Formula  Symmetry  Case  Method  Remark  Result
YGaₓLu₁₋ₓO₃ (x = 0.25)/KₓNa₁₋ₓTaO₃ (x = 0.5) heterostructure (substrate: CaTiO₃(001))  -  -  an ML model of a dielectric-dependent hybrid + spin-orbit coupling  this method failed a lab check  band offset VBM(YGa₀.₂₅Lu₀.₇₅O₃) − VBM(K₀.₅Na₀.₅TaO₃) 0.69 eV
As₆₃Te₂₃S₁₄ glass  -  -  ML-r²SCAN+D3  a learned potential made the glass  predicted Eg excluding tail states 1.23 eV
Ra₅Sb₂O₂  P4/mmm  at 300 kelvin  ML-r²SCAN+U  -  lattice contribution to thermal conductivity in the isotopically pure limit 0.87 W m-1 K-1
SnWTeO₈  P2  -  ML-r²SCAN  -  bulk modulus B0 118 GPa
FrNb(PO4)2  C2/m  (001) surface, from the bulk band edges  ML-r²SCAN  -  ionization potential 5.73 eV
Ba₂Pt₂Zn  C2/c  -  ML-r²SCAN  -  plasma energy 2.49 eV
Ni  Fm-3m  dilute Rh solute  ML-r²SCAN  -  heat of solution ΔH_sol from the pure element 0.18 eV
HfZrO₄  P1̄  F_O  ML-r²SCAN with HSE06 band edges  further charges may be stable  (+/0) CTL above the VBM 4.96 eV
Sr  Fm3̄m  single tin impurity atom  ML-r²SCAN  -  heat of solution ΔH_sol from the pure element -1.28 eV
Ba₆Ac₃Np₃Ga₇P₃O₂₂ (0 1 0)  Cmcm  -  ML-r²SCAN  -  meta-GGA (r2SCAN) adsorption energy for *O -0.32 eV
WSi₂(101) (I4/mmm)/SiC(111)B (F4̄3m)  -  -  ML-r²SCAN+rVV10  this method failed a lab check  ideal work of separation (W_sep) 3.67 J/m^2
Na₂CuP₂O₇  P2₁/c  -  ML-r²SCAN+U and HSE06  -  high-frequency dielectric constant 2.45